Surrogate-model predictions

Compound  Space group  System  Functional  Remark  Result
4H-SiC  P63mc  Au on Si's site next to Ga on Si's site  ML-hybrid DFT (HSE06)  shallow levels aren't counted  acceptor level (0/-1) above Ev 0.57 eV
HfO2  Pca21  Fe on Hf's site next to interstitial Na  ML-predicted hybrid DFT (HSE06)  shallow levels aren't counted  donor level (+1/0) above Ev 1.11 eV